| Crystal | Theory | Remark | Young's modulus [GPa] |
|---|---|---|---|
| amorphous P19Ge9Te21Se51 | ML-r2SCAN+rVV10 | a learned potential made the glass | 16.0 |
| amorphous Zr₁₃.₇Si₁₀.₇Ti₉O₆₆.₇ | ML-r2SCAN+rVV10 | a learned potential made the glass | 102 |
| amorphous aluminum-carbon-hydrogen (9 at.% Al, 84 at.% C and 7 at.% H, mass density 2.493 g cm⁻³) | ML-r2SCAN+rVV10 | a learned potential made the glass | 312 |
| amorphous lanthanum-antimony-selenium (27 at.% La, 18 at.% Sb and 55 at.% Se) | ML-r2SCAN+rVV10 | a learned potential made the glass | 36.5 |
| amorphous Zr₃₀.₇Ge₂.₇O₆₆.₇ | ML-r2SCAN+rVV10 | a learned potential made the glass | 136 |
| amorphous Ga50Ta32W18 oxide | ML-r2SCAN+rVV10 | a learned potential made the glass | 68 |
| non-crystalline Ca₀.₈₂Hf₀.₁₈O₁.₁₈ | ML-r2SCAN+rVV10 | a learned potential made the glass | 79 |
| amorphous Nb₁₃.₄Zr₁₃.₇La₄.₈O₆₈.₁ | ML-r2SCAN+rVV10 | a learned potential made the glass | 101 |
| amorphous Ba₃₆.₉Si₁₂.₉O₂₅.₁N₂₅.₁ | ML-r2SCAN+rVV10 | a learned potential made the glass | 43.9 |
| amorphous tin-germanium-selenium (6 at.% Sn, 35 at.% Ge and 59 at.% Se) | ML-r2SCAN+rVV10 | a learned potential made the glass | 22.2 |
| amorphous Nb69Hf16Zr15 oxide | ML-r2SCAN+rVV10 | a learned potential made the glass | 86 |
| amorphous SiN₀.₀₆₄ (mass density 2.488 g cm⁻³) | ML-r2SCAN+rVV10 | a learned potential made the glass | 127 |
| amorphous SiC₀.₂₀₇N₀.₅₁₇ (mass density 2.894 g cm⁻³) | ML-r2SCAN+rVV10 | a learned potential made the glass | 227 |
| amorphous C:H (88 at.% C and 12 at.% H, mass density 2.857 g cm⁻³) | ML-r2SCAN+rVV10 | a learned potential made the glass | 593 |
| amorphous In27Sn52Te21 | ML-r2SCAN+rVV10 | a learned potential made the glass | 39.4 |
| amorphous gallium-germanium-arsenic-selenium (13 at.% Ga, 19 at.% Ge, 10 at.% As and 58 at.% Se) | ML-r2SCAN+rVV10 | a learned potential made the glass | 23.9 |
| amorphous In₁₉.₈Zn₁₉.₈Ga₄.₄O₅₆ | ML-r2SCAN+rVV10 | a learned potential made the glass | 102 |
| amorphous Al₃₀.₈Bi₉.₂O₆₀ | ML-r2SCAN+rVV10 | a learned potential made the glass | 113 |
| amorphous Ti₁₉.₆Nb₉.₇Ga₂.₉O₆₇.₈ | ML-r2SCAN+rVV10 | a learned potential made the glass | 103 |
| amorphous Ca68Ti24Fe8 | ML-r2SCAN meta-GGA | a learned potential made the glass; the modulus is about 15% above a fully relaxed glass's | 21.5 |
| amorphous Ta₁₁.₆Ti₁₁Te₈.₈O₆₈.₆ | ML-r2SCAN+rVV10 | a learned potential made the glass | 80 |
| amorphous zinc-nitrogen-hydrogen (69 at.% Zn, 3 at.% N and 28 at.% H, mass density 2.150 g cm⁻³) | ML-r2SCAN+rVV10 | a learned potential made the glass | 87 |
| amorphous cobalt-hafnium-molybdenum-gallium (84 at.% Co, 7 at.% Hf, 5 at.% Mo and 4 at.% Ga) | ML-r2SCAN meta-GGA | a learned potential made the glass; the modulus is about 15% above a fully relaxed glass's | 153 |
| amorphous Al₁₇.₁Si₈.₆Hf₆.₈Nb₃.₂O₆₄.₃ | ML-r2SCAN+rVV10 | a learned potential made the glass | 116 |
| amorphous Zr₁₃Al₁₂.₆Hf₆.₃Ba₅.₂O₆₂.₈ | ML-r2SCAN+rVV10 | a learned potential made the glass | 112 |
| amorphous iridium-iron-cobalt (48 at.% Ir, 39 at.% Fe and 13 at.% Co) | ML-r2SCAN meta-GGA | a learned potential made the glass; the modulus is about 15% above a fully relaxed glass's | 162 |
| amorphous Al₂₇.₇Nb₈.₈O₆₃.₅ | ML-r2SCAN+rVV10 | a learned potential made the glass | 140 |
| amorphous Hf93B7 at 2.267 g/cm³ | ML-r2SCAN+rVV10 | a learned potential made the glass | 91 |
| amorphous germanium-arsenic-antimony-tellurium (17 at.% Ge, 4 at.% As, 9 at.% Sb and 70 at.% Te) | ML-r2SCAN+rVV10 | a learned potential made the glass | 20.6 |
| amorphous germanium-silicon-tellurium-selenium (7 at.% Ge, 23 at.% Si, 18 at.% Te and 52 at.% Se) | ML-r2SCAN+rVV10 | a learned potential made the glass | 13.5 |
| amorphous Zn₃₃.₄Al₉.₉In₁.₉Mg₁.₉O₅₂.₉ | ML-r2SCAN+rVV10 | a learned potential made the glass | 98 |
| amorphous N47C27Si26 at 3.314 g/cm³ | ML-r2SCAN+rVV10 | a learned potential made the glass | 355 |